Machine-learning estimates for known or invented materials (not simulated directly).

## Hf0.74Si0.26OxNy glass (N/(N+O) = 0.25)
ML-r2SCAN+rVV10 results
remark: a learned potential made the glass
average cation coordination number: 5.6

## Si0.61Al0.29La0.1OxNy glass (N/(N+O) = 0.41)
ML-r2SCAN+rVV10 results
remark: a learned potential made the glass
average cation coordination number: 4.4

## Ta2O5-BaO-TiO2 glass (31 mol% BaO and 14 mol% TiO2, balance Ta2O5)
ML-r2SCAN+rVV10 results
remark: a learned potential made the glass
average cation coordination number: 6.2

## amorphous Hf80Sc20 oxide
ML-r2SCAN+rVV10 results
remark: a learned potential made the glass
average cation coordination number: 6.4